Q: What does ML-DFT-r2SCAN give for the (0 0 1) surface of Hf₆LaO₂₄Y₇ (P1, no. 1)?
A: The E_surf is 1.34 J m-2.

Q: What does ML-DFT-r2SCAN give for the (2 1 1) surface of Ca₂Fe₂O₅ (Ima2, no. 46)?
A: The E_surf is 1.28 J m-2.

Q: What does ML-DFT-r2SCAN give for the (0 1 0) surface of Ge₁₂O₄₇Si₁₂Te (P1, no. 1)?
A: The E_surf is 0.99 J m-2.

Task: estimate the ML-DFT-r2SCAN result for the (112) surface of ZrVFe (Imma).
Answer: E_surf 2.38 J m-2

Task: estimate the ML-r2SCAN+rVV10 result for the (01-15) surface of Al₈Te₃ (R-3m, no. 166).
Answer: E_surf 0.51 J m-2

Task: estimate the ML-DFT-r2SCAN result for the (1 1 1) surface of NiTa₂Tc (Fm-3m, no. 225).
Answer: E_surf 2.56 J m-2

Task: estimate the ML-DFT-r2SCAN result for the (1 0 0) surface of CaCd₃Mg₈Se₁₆Zn₄ (I-4m2, no. 119).
Answer: E_surf 0.48 J m-2

Q: What does ML-DFT-r2SCAN give for the (11-2) surface of Al2Ge5O13 (C2/c)?
A: The E_surf is 1.35 J m-2.

Q: What does ML-r2SCAN+D4 give for the (11-20) surface of Ag₃CuP₄Se₅ (P6₃mc, no. 186)?
A: The E_surf is 0.36 J m-2.

Task: estimate the ML-r2SCAN+rVV10 result for the (11-21) surface of ScSe₃Sn (P-31m, no. 162).
Answer: E_surf 0.40 J m-2

Q: What does ML-r2SCAN+rVV10 give for the (1 1 0) surface of Bi₅O₉Tb (Cm, no. 8)?
A: The E_surf is 0.62 J m-2.

Q: What does ML-DFT-r2SCAN give for the (100) surface of WOs3P8 (C2/m)?
A: The E_surf is 1.82 J m-2.

Q: What does ML-r2SCAN+rVV10 give for the (2 1 3) surface of RaTe₂ (I4/mcm, no. 140)?
A: The E_surf is 0.51 J m-2.

Task: estimate the ML-DFT-PBEsol result for the (1 1 1) surface of ReV (Pm-3m, no. 221).
Answer: E_surf 3.75 J m-2

Task: estimate the ML-DFT-r2SCAN result for the (2 0 1) surface of Al₄Ga₃Ta₂ (C2/m, no. 12).
Answer: E_surf 1.46 J m-2

Task: estimate the ML-DFT-r2SCAN result for the (1 -1 0) surface of B₂MnO₈Si₂ (P1, no. 1).
Answer: E_surf 0.79 J m-2

Q: What does ML-DFT (LDA) give for the (1 3 1) surface of Ga₄Si (Cmmm, no. 65)?
A: The E_surf is 0.64 J m-2.

Task: estimate the ML-DFT-r2SCAN result for the (1 0 0) surface of NNd₃Pb (Pm-3m, no. 221).
Answer: E_surf 0.83 J m-2

Task: estimate the ML-DFT-r2SCAN result for the (1 1 1) surface of B₂Na₄O₅ (C2/c, no. 15).
Answer: E_surf 0.55 J m-2

Q: What does ML-DFT-r2SCAN give for the (1 0 1) surface of Au₃In (I4/mmm, no. 139)?
A: The E_surf is 0.77 J m-2.

Q: What does ML-DFT-r2SCAN give for the (100) surface of W3Fe3N (Fd-3m)?
A: The E_surf is 2.93 J m-2.

Q: What does ML-DFT-r2SCAN give for the (1 0 0) surface of Pr₃Pt₃Sb₄ (I-43d, no. 220)?
A: The E_surf is 1.01 J m-2.

Q: What does ML-r2SCAN+rVV10 give for the (221) surface of Nd3Sb4Ir12Ru8Rh6 (Pm-3m)?
A: The E_surf is 2.36 J m-2.

Task: estimate the ML-r2SCAN+rVV10 result for the (001) surface of K2Sc2USe6 (C2/m).
Answer: E_surf 0.41 J m-2